Machine-learning estimates, not calculations

* monoclinic ZrO2 [P21/c], Mo on Zr's site next to W on Zr's site: estimated HSE06 hybrid DFT binding energy (positive if they attract) (Mo_Zr(-1) + W_Zr(0) → Mo_Zr–W_Zr(-1)) 0.13 eV
* 4H-SiC [P63mc], Al on Si's site next to Sb on Si's site: estimated HSE06 hybrid DFT binding energy (positive if they attract) (between neutral defects) 3.39 eV
* rutile GeO2, Sn–vacancy defect pair (Sn(Ge)–V(Ge)): estimated HSE06 hybrid DFT (remark: shallow levels aren't counted) transition level above valence band (-1/-2) 1.81 eV
* TiSrO3 [No. 140], interstitial Al diffusion, tetragonal, q=+3: ML-estimated HSE06 hybrid DFT migration barrier 0.84 eV
* alpha-quartz SiO2 [P3221], Ca on Si's site next to P on Si's site: ML-HSE06 hybrid DFT binding energy (positive if they attract) (Ca_Si(+1) + P_Si(+1) → Ca_Si–P_Si(+2)) 0.4 eV
* ordered Hf0.5Zr0.5O2 [No. 7], P–C defect pair (P(Zr)–C(i)), atomically ordered alloy: ML-HSE06 hybrid DFT (remark: shallow levels aren't counted) transition level above valence band (+3/+1) 3.09 eV
* monoclinic HfO2, Fe–Cr defect pair (Fe(Hf)–Cr(i)): ML-estimated HSE06 hybrid DFT (remark: shallow levels aren't counted) transition level above valence band (+4/+3) 0.32 eV
* TaN [No. 187], migration of the Al(N)–V(N) pair, WC-type: ML-r2SCAN meta-GGA migration barrier 5.01 eV
* zincblende GaP [No. 216], O–Sr defect pair (O(P)–Sr(Ga)): estimated HSE06 hybrid DFT binding energy (positive if they attract) (O_P(0) + Sr_Ga(-1) → O_P–Sr_Ga(-1)) 1.41 eV
* HfSiO4 [No. 141], Y–Zr defect pair (Y(Hf)–Zr(Si)): ML-HSE06 hybrid DFT binding energy (positive if they attract) (between neutral defects) 0.29 eV
* bixbyite Y2O3, K–Mn defect pair (K(Y)–Mn(i)): ML-HSE06 hybrid DFT (remark: shallow levels aren't counted) transition level above valence band (-1/-2) 4.29 eV
* MgO [Fm-3m], Nb on Mg's site next to interstitial H: ML-estimated HSE06 hybrid DFT binding energy (positive if they attract) (Nb_Mg(+2) + H_i(+1) → Nb_Mg–H_i(+3)) -0.77 eV